Machine-learning estimates, not calculations

Crystal; Functional; Remark; Work of separation per unit area [J m⁻²]
titanium dioxide (101) [P42/mnm] grown on strontium metaantimonate (10-11); surrogate r2SCAN+rVV10; -; 1.27
R-3m RbTmS2(10-14) on F-43m InAs(110); surrogate r2SCAN+rVV10; -; 0.5
PtIn2(111) grown on Ag2BaS2(0001); surrogate r2SCAN+rVV10; this method failed a lab check: work of separation; 1.42
thorium diselenide (101) grown on Cu2CdSiTe4(110); surrogate r2SCAN+rVV10; -; 0.47
beryllium selenide (111)A grown on Sb2Te2Se(0001); surrogate r2SCAN+rVV10; -; 0.29
hexagonal cobalt(10-11) grown on trigonal silicon nitride (10-10); surrogate r2SCAN+rVV10; this method failed a lab check: work of separation; 2.7
Pnma TiSi(210) on Pna21 MgSiN2(100); surrogate r2SCAN+rVV10; this method failed a lab check: work of separation; 1.85
tantalum(111) grown on germanium(110); surrogate r2SCAN+rVV10; this method failed a lab check: work of separation; 3.92